ML estimates for possibly hypothetical materials (not first-principles results):

We ran ML-r2SCAN meta-GGA on CeOs2As2 (space group Fddd) and found that its lightness in the CIE L*a*b* color space is 74. We ran ML-r2SCAN meta-GGA on SrCaY2In4 (space group R-3m) and found that its lightness in the CIE L*a*b* color space is 83. We ran ML-r2SCAN meta-GGA on Zn3Rh4Y2 (space group Cmce) and found that its lightness in the CIE L*a*b* color space is 81. We ran ML-r2SCAN meta-GGA on Ni8Pd3Mg3 (space group Immm) and found that its lightness in the CIE L*a*b* color space is 83. When W3Cr3B4 (space group Amm2) is calculated with ML-r2SCAN meta-GGA, the lightness in the CIE L*a*b* color space is 79. We ran ML-r2SCAN meta-GGA on Nb4AuSiBi2 (space group P-6m2) and found that its lightness in the CIE L*a*b* color space is 76. When Ca2MgGe6 (space group P-3m1) is calculated with ML-r2SCAN meta-GGA, the lightness in the CIE L*a*b* color space is 77. We ran ML-r2SCAN meta-GGA on La2MnSi4PdRh2 (space group R-3m) and found that its lightness in the CIE L*a*b* color space is 74. When Bi2Pd4Ca3Sb2 (space group Amm2) is calculated with ML-r²SCAN+rVV10, the lightness in the CIE L*a*b* color space is 73. We ran ML-r2SCAN meta-GGA on Pt8YBa3 (space group R3m) and found that its lightness in the CIE L*a*b* color space is 80. We ran ML-r2SCAN meta-GGA on Ta3Sr2Si4 (space group P21/c) and found that its lightness in the CIE L*a*b* color space is 73. We ran ML-r2SCAN meta-GGA on Ag5La6 (space group Immm) and found that its lightness in the CIE L*a*b* color space is 78. We ran ML-r2SCAN meta-GGA on Ni5AgO8 (space group F-43m) and found that its lightness in the CIE L*a*b* color space is 59. When Ga3Ir2Mg (space group Cmmm) is calculated with ML-r2SCAN meta-GGA, the lightness in the CIE L*a*b* color space is 71. When Sr2Pd4AlGe3 (space group P-4m2) is calculated with ML-r2SCAN meta-GGA, the lightness in the CIE L*a*b* color space is 85. When PtBi4Se2S (space group P2/m) is calculated with ML-r2SCAN meta-GGA, the lightness in the CIE L*a*b* color space is 80.